Estimates, from a fitted model

For each compound: ML-estimated incompressibility [GPa]; ML-estimated formation energy [eV/at.]
Ga5La: 73 -0.43
Ba3MnO6Pb: 93 -2.43
Gd0.97Tm0.03TiO3: 159 -3.56
SnPdO2: 141 -1.34
Cl2Te: 14.9 -0.51
Fe2Hf3Mn3O12: 155 -2.75
Ca0.49Mn0.51O: 125 -2.67
AlPt7: 273 -0.33
BeEu2Sb2: 44.2 -0.92
CuIrP: 190 -0.35
Ca1.91Mg0.987Fe0.01Zn0.002C1.091O6: 100 -2.68
ORuTi3V: 208 -1.19
GaRbTe2: 17.7 -0.83
C4Ga2N4Zn: 33.4 0.05
K6Na2Sb3: 16.2 -0.53
Ba0.92Ni4P4.63Sn7.37: 93 -0.43
O2RhSr (R-3m): 115 -1.99
Ge13Ni19Tm3: 152 -0.49
Nb0.86Hf0.14 (Im-3m): 156 -0.06
FeNaSb: 42.6 -0.25
Mo2SnTa: 211 -0.13
I6Mo: 11.2 -0.17
C0.048Al0.752Co6.32W0.88: 212 -0.09
Al3CoTeNi: 102 -0.49
BrLaSe: 44.7 -2.32
SnTe0.89Br0.11: 35.5 -0.32
GaK5O4: 40.8 -1.72
O6PbTa2: 152 -2.70
Be2S8TiZr2: 72 -1.53
RbGaS3: 20.5 -1.00
Nb0.78Co2.22: 217 -0.16
O8TiW2: 79 -2.46